Throughout this document, values are a machine-learned model's estimates of what the named functional would produce, not calculations or measurements. Some random noise has been added.

The estimated HSE number for the association energy for neutral defects (isolated defects minus complex) of the Sb-Cu pair (Sb_O–Cu_i) in bromellite (BeO) is 5.4 eV.
In estimated HSE, the Eb (neutral defects, > 0 is attractive) associated with the N_O-Co_Hf associate in HfO2 (hafnium oxide) (Pca2_1) is 0.97 eV.
The entry for the Zr–Na complex (Zr_i–Na_C) in C (#227) records the estimated HSE E_b (neutral defects, positive means attraction) as 9.44 eV.
The estimated HSE value of the binding energy (positive if bound) for neutral defects for Ag on Zn's site next to Mn on Zn's site in wurtzite ZnO (P63mc) is 3.1 eV.
Estimated HSE | P on As's site next to interstitial Hf in zinc-blende AlAs (F-43m) | binding energy of the complex (positive = bound) for neutral defects | 0.5 eV
For the binding energy (neutral pair relative to its separate neutral parts, positive if bound) for the 1NN complex of one magnesium atom in place of a host W atom with the V_W defect in single-layer WSe$_2$, the estimated HSE value is 0.7 eV.
Result for a complex of Br replacing As and Ta replacing Al in zinc-blende aluminium arsenide (F-43m, No. 216), estimated HSE level, binding energy E_b for neutral defects (energy cost of separating the pair): 0.5 eV.
Estimated HSE predicts the E_b for neutral defects (positive = bound) for N on the Te site paired with Zr on the Zn site in cubic zinc telluride to be 3.09 eV.
What does estimated HSE give for the binding energy (positive if they attract) (between neutral defects) of the complex formed by Zn-site Na and Zn-site Cd in ZnTe? about 0.5 eV.
The estimated HSE data give the binding energy (positive if they attract) (between neutral defects) for the sulfur–palladium complex (S_O–Pd_i) in ordered Hf0.5Zr0.5O2 (Pc, ordered alloy structure) as 0.6 eV.
Result for Al in an interstitial position next to a Pd-for-Zn substitution (Alᵢ–Pd_Zn) in cubic ZnTe (F4̄3m, no. 216), estimated HSE level, binding energy E_b (neutral pair from neutral constituents, > 0 is attractive): 2.7 eV.
For Va_Se-P_Se in 2H-tungsten diselenide, we find the estimated HSE binding energy (positive if they attract) (between neutral defects) to be 0.1 eV.
Modelling the Pd–S complex (Pd_C–S_i) in diamond (C) with estimated HSE, one finds that the complex binding energy (positive = bound) for neutral pair from neutral constituents is about 3.94 eV.
